{"formula": "Ba3Al2As4", "sg": "Pnma", "xc": "ML-HSE06", "high-frequency relative permittivity": 8.3}
{"formula": "Cu5Li2Si4O14", "sg": "No. 2", "xc": "ML-HSE06", "high-frequency relative permittivity": 3.08}
{"formula": "Sr4AsCl5", "sg": "No. 12", "xc": "ML-r2SCAN", "high-frequency relative permittivity": 3.32}
{"formula": "SrTa2Sb2PbO12", "sg": "No. 140", "xc": "ML-r2SCANh", "high-frequency relative permittivity": 4.41}
{"formula": "TlRbCl4", "sg": "No. 88", "xc": "ML-HSE06", "high-frequency relative permittivity": 2.82}
{"formula": "LaPb2NaS4", "sg": "No. 139", "xc": "ML-r2SCAN and r2SCAN+rVV10", "high-frequency relative permittivity": 9.4}
{"formula": "Ca10GeB5Se16", "sg": "No. 8", "xc": "ML-r2SCAN", "r2SCAN electronic dielectric constant": 5.68}
{"formula": "ordered Cd0.8Zn0.2Te", "sg": "No. 160", "xc": "ML-r2SCAN", "r2SCAN electronic dielectric constant": 7.54}